Neural-network predictions:

Compound & Method & Universal anisotropy factor A$_U$ \\
\hline
Zr$_3$InC$_2$ MAX phase & ML-r2SCAN meta-GGA & 0.048 \\